Formula	Symmetry	Theory	Plasma frequency [eV]
zirconium hafnium silicide ZrHfSi2	P21/m	ML-r²SCAN	2.90
Zn6Mo5N2	Pmmn	ML-r²SCAN	2.77
lutetium tantalum oxide Lu2Ta2O7	Fd-3m	ML-r²SCAN	1.23
Li2Sc6V3Se5S2	Amm2	ML-r²SCAN	1.73
Nb64InGa7	Cm	ML-r²SCAN	3.04
ZrNiAl4	Cmcm	ML-r²SCAN	3.67
Co2Ni5Mg intermetallic	I4/mmm	ML-r²SCAN	5.19
Mn2FeZn intermetallic	P4/mmm	ML-r²SCAN	3.86